Er3Zr3RuPd2 [P-62m] was studied in ML-r2SCAN, where its Im ε_inter at ħω = 5 eV equals 8.4. Within ML-r2SCAN, orthorhombic Cu2Ta12S7 [Amm2] is found to have an Im ε_inter at ħω = 5 eV of 9. orthorhombic WMo2Sr7Ba2 [Cmmm] was studied in ML-r2SCAN, where its Im ε_inter at ħω = 5 eV equals 2.1. Within ML-r2SCAN, orthorhombic Mn3CuYCa [Fmmm] is found to have an Im ε_inter at ħω = 5 eV of 5.2. Within ML-r2SCAN, Hf3Pt2Al4 [C2/m] is found to have an Im ε_inter at ħω = 5 eV of 11. Within ML-r2SCAN, Co3GaC [Pm-3m] is found to have an Im ε_inter at ħω = 5 eV of 12. Within ML-r2SCAN, NbCr2B4 [Immm] is found to have an Im ε_inter at ħω = 5 eV of 11. hexagonal Mo6TcGe6 [P6/mmm] was studied in ML-r2SCAN, where its Im ε_inter at ħω = 5 eV equals 15. Within ML-r2SCAN, monoclinic AuPd2Ba2 [C2/c] is found to have an Im ε_inter at ħω = 5 eV of 5.3. rhombohedral Hg4Zn4NbHf3 [R3m] was studied in ML-r2SCAN, where its Im ε_inter at ħω = 5 eV equals 10. Ca2MgPt4Sb3 [Immm] was studied in ML-r2SCAN, where its Im ε_inter at ħω = 5 eV equals 6.6. orthorhombic LiCaSr [Pnma] was studied in ML-r2SCAN, where its Im ε_inter at ħω = 5 eV equals 1.7. monoclinic Ag2Al3Zr2Hf [P21/m] was studied in ML-r2SCAN, where its Im ε_inter at ħω = 5 eV equals 10. Within ML-r2SCAN, orthorhombic CoYbP [Pnma] is found to have an Im ε_inter at ħω = 5 eV of 7.9. Within ML-r2SCAN, hexagonal NZn3 [P63/mmc] is found to have an Im ε_inter at ħω = 5 eV of 8.0. rhombohedral Zn2Cu2PtPdZr2 [R3] was studied in ML-r2SCAN, where its Im ε_inter at ħω = 5 eV equals 11. cubic Pb3Pt2Co9Fe6 [Fm-3m] was studied in ML-r2SCAN, where its Im ε_inter at ħω = 5 eV equals 7.0. hexagonal Sc5P3 [P63/mcm] was studied in ML-r2SCAN, where its Im ε_inter at ħω = 5 eV equals 10. Within ML-r2SCAN, tetragonal Pd9Zr2Ge [P4/mmm] is found to have an Im ε_inter at ħω = 5 eV of 8.3. Within ML-r2SCAN, hexagonal Ho6Lu2Si3 [P-62m] is found to have an Im ε_inter at ħω = 5 eV of 7.2. Within ML-r2SCAN, tetragonal AuPtHf [I4mm] is found to have an Im ε_inter at ħω = 5 eV of 15. Pd6Al [I4/mmm] was studied in ML-r2SCAN, where its Im ε_inter at ħω = 5 eV equals 5.2. Within ML-r2SCAN, monoclinic Zn11NiBa [C2/m] is found to have an Im ε_inter at ħω = 5 eV of 4.4. Within ML-r2SCAN, SrMg3Ni3Au [P-1] is found to have an Im ε_inter at ħω = 5 eV of 3.4. rhombohedral AuPt8Sr3 [R3m] was studied in ML-r2SCAN, where its Im ε_inter at ħω = 5 eV equals 6.1. Within ML-r2SCAN, Pd7InP2Te2 [I4/mmm] is found to have an Im ε_inter at ħω = 5 eV of 4.9. Within ML-r2SCAN, trigonal HfTi3Ge2C2 [P3m1] is found to have an Im ε_inter at ħω = 5 eV of 12. Within ML-r2SCAN, monoclinic Ir2TiY2 [C2/c] is found to have an Im ε_inter at ħω = 5 eV of 9. monoclinic Cu3AlNbY3O3 [C2/m] was studied in ML-r2SCAN, where its Im ε_inter at ħω = 5 eV equals 5.1. Within ML-r2SCAN, orthorhombic LaZr2P2PdAl3 [Amm2] is found to have an Im ε_inter at ħω = 5 eV of 10. Zr3Au4Ga2 [C2/m] was studied in ML-r2SCAN, where its Im ε_inter at ħω = 5 eV equals 10. tetragonal PdBa2Te3 [P4mm] was studied in ML-r2SCAN+rVV10, where its Im ε_inter at ħω = 5 eV equals 7.7.